Estimated by a model fitted to DFT

formula  method  remark  work per unit area to separate the interface into two free surfaces [J/m²]
Pt₂Si₃(0001) covered by CoSi(111)  ML-estimated r2SCAN+rVV10  -  3.45
TaB₂(10-11) covered by ScB₂(0001)  ML-estimated r2SCAN+rVV10  -  3.97
Al(111) covered by Fe(100)  ML-estimated r2SCAN+rVV10  -  4.21
P6/mmm MgB2(10-10) on F-43m BAs(110)  ML-estimated r2SCAN+rVV10  this method failed a lab check: work of separation  2.11
I4/mmm Bi2O2Te(112) on I4/mmm Sr4As2O(110)  ML-estimated r2SCAN+rVV10  -  1.01
HfW₂(110) covered by YPt₂(110)  ML-estimated r2SCAN+rVV10  -  5.06
Ta₂N(10-10) covered by TiRu(110)  ML-estimated r2SCAN+rVV10  -  4.28
InPS₄(100) covered by Na₂PtO₂(011)  ML-estimated r2SCAN+rVV10  -  0.38
AuI(001) covered by VN(100)  ML-estimated r2SCAN+rVV10  this method failed a lab check: work of separation  0.46
SnF₃(100) covered by MgO(100)  ML-estimated r2SCAN+rVV10  -  0.55
R-3m PtCoO2(0001) on P63/mmc Tm(0001)  ML-estimated r2SCAN+rVV10  -  6.7
PrHg(111) covered by TaTe₂(20-1)  ML-estimated r2SCAN+rVV10  -  1.43